Q: What does ML-r²SCAN give for the In–CdS(000-1) interface?
A: The interfacial energy σ is -0.13 J m-2.